These calculated values have been blurred a little, so none is exact

Task: estimate the approximate HSE06 result for a defect pair of Si at the Al position and an O-site vacancy (Si_Al–V_O) in α-Al2O3 [R-3c, rhombohedral] (remark: Si_Al–v_O can rearrange into a lower defect).
Answer: pair binding energy (> 0 is attractive) for Si_Al• + V_O× → (Si_Al-V_O)• 0.25 eV

Q: What does approximate HSE06 give for a defect pair of Zr at the Al position and a N-site vacancy (Zr_Al–V_N) in wurtzite AlN [P63mc, hexagonal] (remark: Zr_Al–v_N(+4) may not be converged; at or just beyond a band edge in HSE06)?
A: The transition level ε(4+/3+) measured from the VBM is -0.48 eV.

Q: What does approximate HSE06 give for a defect pair of P at the Ge position and P at the Si position (P_Ge–P_Si) in zinc-blende Si0.5Ge0.5 (ordered alloy) (remark: P_Ge–P_Si(+2) can rearrange into a lower defect; P_Ge–P_Si can rearrange into a lower defect)?
A: The transition level ε(2+/+) measured from the VBM is 0.54 eV.

Task: estimate the approximate r²SCAN result for Cu interstitial migration in monoclinic HfO2 (q=+1).
Answer: migration barrier in the (1 0 0) plane 1.81 eV

Task: estimate the approximate HSE06 result for a defect pair of F at the O position and Si at the Y position (F_O–Si_Y) in cubic Y2O3.
Answer: transition level ε(3+/2+) measured from the VBM 0.13 eV

Q: What does approximate HSE06 give for a defect pair of Be at the Ga position and Ca at the Ga position (Be_Ga–Ca_Ga) in β-Ga2O3?
A: The pair binding energy (> 0 is attractive) for Be_Ga× + Ca_Ga× → (Be_Ga-Ca_Ga)× is 1.18 eV.

Q: What does approximate HSE06 give for a defect pair of Ag at the Zn position and N at the O position (Ag_Zn–N_O) in wurtzite ZnO [P63mc, hexagonal]?
A: The pair binding energy (> 0 is attractive) for neutral pair from neutral constituents is 0.59 eV.

Task: estimate the approximate HSE06 result for Be on Ga's site next to Zn on Ga's site in CuAu-I ordered InGaAs2 [P-4m2] (an ordered alloy) (remark: at or just beyond a band edge in HSE06).
Answer: transition level ε(0/2−) measured from the VBM 0.52 eV

Q: What does approximate r²SCAN give for Ti interstitial migration in diamond-cubic Ge (q=+1, unpaired electrons: 3)?
A: The migration barrier for 3D percolation is 0.96 eV.

Task: estimate the approximate HSE06 result for a defect pair of Hf at the In position and a Zn antisite on the Ga site (Hf_In–Zn_Ga) in InGaZnO4 [P2/m, monoclinic] (ordered alloy).
Answer: pair binding energy (> 0 is attractive) for Hf_In• + Zn_Ga′ → (Hf_In-Zn_Ga)× 0.45 eV

Task: estimate the approximate HSE06 result for a H interstitial defect (H_i) in cubic GaAs.
Answer: transition level ε(+/−) measured from the VBM 0.67 eV

Q: What does approximate r²SCAN give for Sb interstitial migration in zircon-type ZrSiO4 (q=+3)?
A: The migration energy along [0 0 1] is 1.55 eV.

Task: estimate the approximate HSE06 result for a defect pair of Li at the Ga position and a Li interstitial defect (Li_Ga–Li_i) in wurtzite GaN [P63mc, hexagonal].
Answer: pair binding energy (> 0 is attractive) for Li_Ga′′ + Li_i• → (Li_Ga-Li_i)′ 1.64 eV

Task: estimate the approximate HSE06 result for a defect pair of Hf at the Ge position and a Ge-site vacancy (Hf_Ge–V_Ge) in hexagonal GeO2 (remark: Hf_Ge–v_Ge(-4) may not be converged; v_Ge(-4) may not be converged; v_Ge can rearrange into a lower defect).
Answer: pair binding energy (> 0 is attractive) for Hf_Ge× + V_Ge′′′′ → (Hf_Ge-V_Ge)′′′′ 1.77 eV

Task: estimate the approximate r²SCAN result for diffusion of Si-site Sn via Si vacancies in diamond-cubic Si (q=0) (remark: In r2SCAN, at the lowest form, the triplet lies only +0.04 eV from the closed shell before it relaxes, and it has a path only in the smaller cell).
Answer: migration barrier for 3D percolation 1.56 eV

Q: What does approximate HSE06 give for Ge on Zr's site next to Sc on Zr's site in monoclinic ZrO2 [P21/c] (remark: the host may rearrange around Ge_Zr–Sc_Zr(+1))?
A: The transition level ε(+/0) measured from the VBM is 0.16 eV.

Task: estimate the approximate HSE06 result for Si on La's site next to interstitial O in hexagonal La2O3 [P-3m1].
Answer: pair binding energy (> 0 is attractive) for Si_La• + O_i• → (Si_La-O_i)•• 0.25 eV

Task: estimate the approximate HSE06 result for a defect pair of La at the Zr position and N at the O position (La_Zr–N_O) in ordered Hf0.5Zr0.5O2 [Pc, monoclinic] (ordered alloy).
Answer: transition level ε(+/0) measured from the VBM 2.55 eV

Q: What does approximate HSE06 give for a defect pair of Ge at the Si position and a Si antisite on the N site (Ge_Si–Si_N) in β-Si3N4 (remark: Ge_Si–Si_N(0) can rearrange into a lower defect; Ge_Si–Si_N can rearrange into a lower defect)?
A: The pair binding energy (> 0 is attractive) for neutral pair from neutral constituents is 2.21 eV.

Q: What does approximate HSE06 give for a defect pair of Hf at the Al position and an O-site vacancy (Hf_Al–V_O) in rhombohedral perovskite LaAlO3?
A: The pair binding energy (> 0 is attractive) for Hf_Al• + V_O× → (Hf_Al-V_O)• is -0.33 eV.

Q: What does approximate r²SCAN give for Ga migration by the vacancy mechanism in SnO2 [P42/mnm] (rutile, on Sn's site, paired with a vacancy of Sn, charge -5) (remark: r2SCAN's barrier changed by -0.32 eV from the smaller supercell to the larger, so it may not be converged in the cell's size; The guest and the vacancy have formal charges of one sign, so they may repel, and be kept together only by the definition)?
A: The migration energy along [0 0 1] is 2.13 eV.

Q: What does approximate r²SCAN give for diffusion of As-site Te via As vacancies in zinc-blende BAs (q=-2) (remark: In r2SCAN the search met a form with two or more host atoms on other elements' sites, 8.0 eV under the path's top; The r2SCAN search in 64 sites also met a path whose top is at only about 7.8 eV; The program warned of excitonic_instability at the lowest form or on the highest hop, so an electronic state may not be the lowest)?
A: The migration barrier for 3D percolation is 9.17 eV.

Q: What does approximate HSE06 give for a defect pair of B at the C position and Cl at the C position (B_C–Cl_C) in 4H-SiC [P63mc, hexagonal]?
A: The pair binding energy (> 0 is attractive) for Fermi level at the valence band maximum is 1.01 eV.

Task: estimate the approximate r²SCAN result for Zr interstitial migration in zinc-blende ZnTe (q=+2, unpaired electrons: 2) (remark: The search reached its limit of time before it had tried every likely hop, so a lower path is likelier than usual; If the spin changes on the way, to 0 unpaired electrons, the barrier in r2SCAN could be as low as 1.25 eV).
Answer: migration barrier for 3D percolation 1.7 eV

Task: estimate the approximate HSE06 result for a defect pair of In at the Sn position and N at the O position (In_Sn–N_O) in alpha-SnO [P4/nmm, tetragonal].
Answer: transition level ε(−/2−) measured from the VBM 1.09 eV

Q: What does approximate HSE06 give for a defect pair of N at the O position and a Na interstitial defect (N_O–Na_i) in quartz (SiO2) [P3221, trigonal] (remark: the host may rearrange around N_O–Na_i(-2); some electrons of N_O–Na_i(-2) may be the host's own)?
A: The transition level ε(0/2−) measured from the VBM is 7.9 eV.

Task: estimate the approximate HSE06 result for Pd interstitial migration in rhombohedral YOF (q=0).
Answer: migration barrier in the (0 0 1) plane 1.38 eV

Task: estimate the approximate HSE06 result for a defect pair of N on a lattice site and Si on a lattice site (N_C–Si_C) in C [Fd-3m, cubic].
Answer: transition level ε(0/−) measured down from the CBM 1.33 eV

Q: What does approximate r²SCAN give for Cu interstitial migration in garnet Y3Al5O12 (q=+2, unpaired electrons: 1)?
A: The migration energy along [1 -1 -1] is 0.31 eV.

Q: What does approximate r²SCAN give for Li interstitial migration in zinc-blende ZnSe (q=+1)?
A: The migration barrier for 3D percolation is 0.63 eV.

Q: What does approximate HSE06 give for Ru interstitial migration in zinc-blende AlAs (q=+2) (remark: At the highest saddle the closed shell isn't the lowest electronic state; If the spin changes on the way, to 2 unpaired electrons, the barrier in r2SCAN in the smaller cell could be as low as 2.23 eV; If the spin changes on the way, to 4 unpaired electrons, the barrier in r2SCAN could be as low as 2.14 eV; If the spin changes on the way, to 4 unpaired electrons, the barrier in HSE06 could be as low as 2.14 eV)?
A: The migration barrier for 3D percolation is 2.56 eV.

Task: estimate the approximate HSE06 result for a defect pair of F at the O position and F at the O position (F_O–F_O) in anatase (TiO2).
Answer: pair binding energy (> 0 is attractive) for neutral pair from neutral constituents -0.11 eV